ML-r2SCAN+U+rVV10 predicts that CsCo2ScCl8 [C2/m, No. 12] has an electron band mass of 22 mₑ.
ML-HSE06+SOC gives the CdZnO (25% Cd)/AlN heterojunction grown on ZnO(0001) (remark: this method failed a lab check) a VBO (Cd0.25Zn0.75O relative to AlN) of 0.6 eV.
ML-r²SCAN predicts that Co and Si on each other's sites in ZrCo2Si2 [I4/mmm] (charge: 0) has a swap energy ΔE_swap for two nearby atoms of 2.8 eV.
ML-BEEF-vdW, on RPBE's structures gives the (113) face of TiTaNiAu [P4mm, No. 99] an adsorption energy ΔE_H calculated with the BEEF-vdW functional of -0.7 eV.